Machine-learning estimates, not calculations

Formula & Symmetry & System & Theory & Remark & Result \\
\hline
tungsten disulfide (WS$_{2}$) & No. 194 & interstitial rhenium diffusion, bulk 2H, doubly positive & ML-estimated DFT (r2SCAN) & - & migration barrier 1.26 eV \\
cubic cerium dioxide & - & interstitial beryllium paired with lithium at the cerium position ($\mathrm{Be_{i}}$–$\mathrm{Li_{Ce}}$) & surrogate hybrid DFT (HSE06) & - & binding energy (positive if they attract) (Li_Ce(0) + Be_i(+2) → Li_Ce–Be_i(+2)) 1.18 eV \\
ZnTe & F-43m & Ta migration by the vacancy mechanism, zinc-blende, on Zn's site, paired with a vacancy of Zn, charge 0 & ML-estimated hybrid DFT (HSE06) & - & migration barrier 1.6 eV \\
silicon (Si) & - & interstitial iron paired with substitutional bismuth ($\mathrm{Fe_{i}}$–$\mathrm{Bi_{Si}}$) & estimated hybrid DFT (HSE06) & shallow levels aren't counted & transition level above valence band (+1/0) 1.05 eV \\
zinc selenide (ZnSe) & - & interstitial tin diffusion, doubly positive & ML-predicted hybrid DFT (HSE06) & - & migration barrier 1.02 eV \\
rhombohedral LaAlO3 & R-3c & Ti on La's site next to interstitial H & ML-hybrid DFT (HSE06) & shallow levels aren't counted & transition level above valence band (0/-1) 4.31 eV \\
boron nitride (BN) & No. 194 & interstitial rhenium diffusion, hexagonal, singly positive & ML-predicted DFT (r2SCAN) & - & migration barrier 0.59 eV \\
α-SnO & P4/nmm & Cl on O's site next to La on Sn's site & estimated hybrid DFT (HSE06) & - & binding energy (positive if they attract) (Cl_O(+1) + La_Sn(+1) → Cl_O–La_Sn(+2)) -0.15 eV \\
monoclinic zirconium dioxide & - & interstitial vanadium paired with nitrogen at the oxygen position & ML-predicted hybrid DFT (HSE06) & - & binding energy (positive if they attract) (between neutral defects) 3.19 eV \\
bixbyite indium(III) oxide & - & selenium at the oxygen position paired with aluminum at the indium position ($\mathrm{Se_{O}}$–$\mathrm{Al_{In}}$) & ML-estimated hybrid DFT (HSE06) & - & binding energy (positive if they attract) (Al_In(0) + Se_O(0) → Al_In–Se_O(0)) 0.38 eV \\
ruthenium (Ru) & - & vacancy-mediated iodine diffusion on the ruthenium sublattice & ML-DFT (r2SCAN) & - & migration barrier 2.29 eV \\
calcium fluoride (CaF$_{2}$) & No. 225 & tin at the calcium position paired with silicon at the fluorine position ($\mathrm{Sn_{Ca}}$–$\mathrm{Si_{F}}$) & ML-estimated hybrid DFT (HSE06) & - & binding energy (positive if they attract) (Si_F(-1) + Sn_Ca(+2) → Si_F–Sn_Ca(+1)) 3.82 eV \\
monoclinic hafnia & - & tantalum at the hafnium position paired with selenium at the oxygen position ($\mathrm{Ta_{Hf}}$–$\mathrm{Se_{O}}$) & surrogate hybrid DFT (HSE06) & shallow levels aren't counted & transition level above valence band (0/-1) 4.88 eV \\
gallium nitride (GaN) & - & interstitial beryllium paired with interstitial beryllium ($\mathrm{Be_{i}}$–$\mathrm{Be_{i}}$) & ML-predicted hybrid DFT (HSE06) & - & binding energy (positive if they attract) (Fermi level at mid-gap) -1.53 eV \\
zinc-blende GaP & F-43m & Ag on Ga's site next to Se on P's site & surrogate hybrid DFT (HSE06) & - & binding energy (positive if they attract) (between neutral defects) 2.66 eV \\
InGaZnO4 & P2/m & Fe on In's site next to Zn on O's site, an ordered alloy & estimated hybrid DFT (HSE06) & - & binding energy (positive if they attract) (Fermi level at the valence band's top) 0.56 eV \\
cubic diamond (carbon) & - & interstitial nitrogen paired with substitutional tin ($\mathrm{N_{i}}$–$\mathrm{Sn_{C}}$) & ML-estimated hybrid DFT (HSE06) & - & binding energy (positive if they attract) (Sn_C(0) + N_i(-1) → Sn_C–N_i(-1)) 0.69 eV \\
aluminum nitride (AlN) & - & interstitial chromium paired with calcium at the aluminum position ($\mathrm{Cr_{i}}$–$\mathrm{Ca_{Al}}$) & ML-hybrid DFT (HSE06) & shallow levels aren't counted & transition level above valence band (+3/+2) 0.14 eV \\
lithium tantalate (LiTaO$_{3}$) & No. 161 & interstitial germanium diffusion, rhombohedral, net charge +4 & ML-DFT (r2SCAN) & - & migration barrier 2.57 eV \\
α-quartz germania & - & interstitial sodium paired with silicon at the germanium position ($\mathrm{Na_{i}}$–$\mathrm{Si_{Ge}}$) & ML-predicted hybrid DFT (HSE06) & shallow levels aren't counted & transition level above valence band (+1/-1) 4.8 eV \\
gallium(III) oxide (Ga$_{2}$O$_{3}$) & No. 12 & interstitial yttrium diffusion, β-phase, triply positive & surrogate hybrid DFT (HSE06) & - & migration barrier 1.11 eV \\
yttrium oxyfluoride (YOF) & No. 166 & interstitial vanadium diffusion, rhombohedral, triply positive & ML-DFT (r2SCAN) & - & migration barrier 2.05 eV \\
cubic Y2O3 & Ia-3 & vacancy of Y next to interstitial Cu & ML-estimated hybrid DFT (HSE06) & - & binding energy (positive if they attract) (v_Y(-2) + Cu_i(+2) → v_Y–Cu_i(0)) 3.61 eV \\
zirconium silicate (ZrSiO$_{4}$) & No. 141 & oxygen monovacancy paired with strontium at the zirconium position ($\mathrm{V_{O}}$–$\mathrm{Sr_{Zr}}$) & estimated hybrid DFT (HSE06) & - & binding energy (positive if they attract) (Sr_Zr(0) + v_O(+2) → Sr_Zr–v_O(+2)) 1.06 eV \\